Task: estimate the ML-HSE06+D3 result for Ga5As3S3 (space group C2/m, No. 12).
Answer: E_form -0.5 eV/atom

Q: What does ML-r2SCAN give for Si2Fe7 (space group R-3m, No. 166)?
A: The E_form is -0.1 eV/atom.

Task: estimate the ML-optB86b-vdW result for Cs2LiGaSb2 (space group P-4m2).
Answer: E_form -0.5 eV/atom

Q: What does ML-r2SCAN give for ZrNb3Ru4 (space group Pmmm)?
A: The E_form is -0.3 eV/atom.

Task: estimate the ML-r2SCAN result for BaSrCa2Au (space group P4/mmm, No. 123).
Answer: E_form -0.3 eV/atom

Task: estimate the ML-r2SCAN result for Sc2Co3Ni (space group C2/m).
Answer: E_form -0.3 eV/atom

Q: What does ML-r2SCAN give for ThAsSe (space group P4/nmm)?
A: The E_form is -1.7 eV/atom.

Task: estimate the ML-r2SCAN result for PdTa6Ir (space group C2/m, No. 12).
Answer: E_form -0.3 eV/atom

Task: estimate the ML-r2SCAN result for Ca2Y7Pd6 (space group R3).
Answer: E_form -0.7 eV/atom

Task: estimate the ML-r2SCAN result for Sr5Mg4 (space group P21/c, No. 14).
Answer: E_form 0.0 eV/atom

Task: estimate the ML-r2SCAN+U result for La9Zn8Ge12O48 (space group P1, No. 1).
Answer: E_form -2.4 eV/atom

Task: estimate the ML-r2SCAN result for Ti2GaB3 (space group Cmcm).
Answer: E_form -0.9 eV/atom